Machine-learning estimates, not calculations

ML-estimated r2SCAN+rVV10 predicts that hexagonal WN(10-10) deposited on hexagonal MgTe(10-10) (remark: this method failed a lab check: work of separation) has a work of separation of 0.4 J m⁻².
ML-estimated r2SCAN+rVV10 gives fcc Ni(100) deposited on rhombohedral LiCoO2(0001) (remark: this method failed a lab check: work of separation) a work of separation of 1 J m⁻².
ML-estimated r2SCAN+rVV10 gives bcc Na(110) deposited on rock-salt TbAs(100) a work of separation of 0.9 J m⁻².
ML-estimated r2SCAN+rVV10 predicts that C15 ScNi2(100) deposited on hexagonal Hf2S(0001) has a work of separation of 3.9 J m⁻².
ML-estimated r2SCAN+rVV10 predicts that Pnma Nb2C(100) on Pm-3m FeCo(110) has a work of separation of 3.3 J m⁻².
ML-estimated r2SCAN+rVV10 predicts that orthorhombic Sb2S3(101) deposited on cubic LiBr(100) has a work of separation of 0.2 J m⁻².
ML-estimated r2SCAN+rVV10 gives P21/m ZrSe3(001) on Pnma MoO3(100) a work of separation of 0.2 J m⁻².
ML-estimated r2SCAN+rVV10 gives Ca(111) on Si-ended Mo5Si3(110) (W5Si3 structure) (remark: this method has passed no lab check, and failed one on pairs that react) a work of separation of 2.3 J m⁻².
ML-estimated r2SCAN+rVV10 predicts that SiO2(001) [P43212] deposited on rock-salt TbN(100) has a work of separation of 2 J m⁻².
ML-estimated r2SCAN+rVV10 predicts that cubic RuAl(100) deposited on cubic SrPd2(100) has a work of separation of 3 J m⁻².
ML-estimated r2SCAN+rVV10 predicts that cubic ScPt(110) deposited on hexagonal MoSe2(0001) (remark: this method failed a lab check: work of separation) has a work of separation of 0.9 J m⁻².
ML-estimated r2SCAN+rVV10 gives 413 MAX phase AlTi4N3(0001) deposited on rhombohedral RbLuS2(0001) (remark: this method failed a lab check: work of separation) a work of separation of 0.4 J m⁻².